These calculated values have been blurred a little, so none is exact

approximate HSE06 predicts that F_int, q = +1 in rutile SnO2 has a migration enthalpy (along [1 1 0]) of 1.71 eV.
approximate r2SCAN gives Mg hopping via vacancies in TiSi2 in Fddd (C54, on Ti's site, paired with a vacancy of Ti) (remark: 2 of the search's elastic bands or relaxations gave no result, which could hide a lower path) a diffusion barrier (in all three dimensions) of 4.19 eV.
approximate r2SCAN gives Sb migration by the interstitial mechanism in BN in P63/mmc (hexagonal, charge -1) (remark: The lowest form's or the saddle's largest moves, in the smaller cell and then in HSE06, add up to over 0.8 Å, so HSE06's value is less sure) a migration barrier (within the (0 0 1) plane) of 0.11 eV.
approximate r2SCAN predicts that the Sn interstitial, q = +2 in InP in F-43m (zinc-blende) has an activation energy for migration (in all three dimensions) of 0.54 eV.
approximate r2SCAN predicts that H migration by the interstitial mechanism in Al2O3 in C2/m (θ-phase, charge -1) has a migration barrier (along [0 1 0]) of 1.1 eV.